# Learned estimates of DFT results

With ML-r2SCAN+rVV10, we obtain for tetragonal Ag$_2$(NH$_3$)$_4$SO$_4$ (P$\bar{4}$2$_1$c) an electron effective mass of 0.68 m_e.
Calculations on a TaC(100) contact to ML PtSe$_2$ with ML-r2SCAN+rVV10 with HSE06 band edges (remark: this method failed a lab check) yield an electron injection barrier of 0.58 eV.
Calculations on the orthorhombic Ca$_{14}$La$_8$Cu$_2$NiPt$_{14}$ (107) surface (Immm) with ML-r²SCAN yield a surface energy of 0.78 J/m².
Calculations on KSbTeCl4 (C2/m) with ML-r2SCAN+rVV10 yield a hole eff. mass of 1.40 m_e.
Calculations on triclinic PbNb$_2$O$_6$ (P$\bar{1}$) (at a temperature of 300 K) with ML-r²SCAN yield a lattice thermal conductivity κ$_{pure}$ of isotopically pure material of 2.33 W m⁻¹ K⁻¹.
Calculations on the SrMoO$_4$(112)–Sb(0001) interface with ML-r2SCAN+rVV10 with HSE06 band edges yield an electron injection barrier of 1.27 eV.
Calculations on a-ZrO$_2$ covered by crystalline TaMg, with 4.5 O/nm² at the interface with ML-r²SCAN (remark: a learned potential made the glass; this method failed a lab check) yield a WF_eff of 3.51 eV.
Calculations on triclinic Mn$_2$MoSe$_4$ (P1) with ML-r2SCAN+rVV10, quasi-harmonic to first order yield a mean linear thermal expansion coefficient at room temperature from r2SCAN of 12.4 ×10⁻⁶ K⁻¹.
With ML-r²SCAN, we obtain for monoclinic Ba$_2$BrCl$_5$ (Cm) an E$_{form}$ of -2.24 eV atom⁻¹.
Calculations on the GaAs(110)/CdAs$_2$O$_6$(10$\bar{1}$2) interface with ML-r2SCAN+rVV10 with HSE06 band edges yield a valence band offset E$_v$(film) − E$_v$(substrate) of 3.52 eV.
With ML-r2SCAN+rVV10, we obtain for the monoclinic Ba$_2$LuAg$_5$S$_6$ (20$\bar{1}$) surface (C2/m) an ionisation energy of 4.96 eV.
With an ML model of the study of adsorption in HSE06 (starting from r2SCAN+rVV10's structures), we obtain for the tetragonal NaCu$_2$VS$_4$ (001) surface (P$\bar{4}$2m) an energy of sulfur adsorption with the Heyd–Scuseria–Ernzerhof (HSE06) functional of 1.00 eV.